Machine-learning estimates, not calculations

Crystal & Symmetry & System & Theory & Result \\
\hline
monoclinic HfO2 & - & N_O bound to a nearest-neighbour O vacancy carrying total charge +1 & surrogate r2SCAN & rate-limiting migration barrier 2.25 eV \\
alpha-Al2O3 & R-3c & S-on-O substitution immediately neighbouring an extra F atom between lattice sites & ML-HSE06 & neutral binding energy 1.17 eV \\
SiC & F-43m & bismuth migration by the vacancy mechanism, 3C, on Si's site, paired with a vacancy of Si, charge +1 & ML-HSE06 & migration barrier 7.01 eV \\